Sc4Ir2Cu3 (#164) | ML-PBEsol with spin–orbit coupling | intrinsic resistivity at 300 K: 40.6 micro-ohm cm
Ag3CaMg (P-1) | ML-DFT (r2SCAN) | intrinsic resistivity at 300 K: 10.8 micro-ohm cm
Nb6Ta3Sn4C6 (#164) | ML-DFT-PBEsol | intrinsic resistivity at 300 K: 23.2 micro-ohm cm
Ga4Fe10Si6Rh2W3 (#139) | ML-DFT-PBEsol | intrinsic resistivity at 300 K: 40.3 micro-ohm cm
Al5InSi (#123) | ML-PBEsol with spin–orbit coupling | intrinsic resistivity at 300 K: 7.3 micro-ohm cm
Li4Mg2AlGa (#115) | ML-DFT (r2SCAN) | intrinsic resistivity at 300 K: 9.1 micro-ohm cm
Y2Mg5Sc3Al4Pt8 (#166) | ML-DFT (r2SCAN) | intrinsic resistivity at 300 K: 38.9 micro-ohm cm
NdPtTi (#62) | ML-DFT (r2SCAN) | intrinsic resistivity at 300 K: 123 micro-ohm cm
Ba24HfSc (#25) | ML-DFT (r2SCAN) | intrinsic resistivity at 300 K: 107 micro-ohm cm
La4Hf2Zr9NbC2N14 (Cm) | ML-DFT-PBEsol | intrinsic resistivity at 300 K: 32.7 micro-ohm cm
CaAu2 (P6/mmm) | ML-DFT (r2SCAN) | intrinsic resistivity at 300 K: 10.6 micro-ohm cm
Hf3Zr4SnGe4 (P-62m) | ML-DFT-PBEsol | intrinsic resistivity at 300 K: 34.0 micro-ohm cm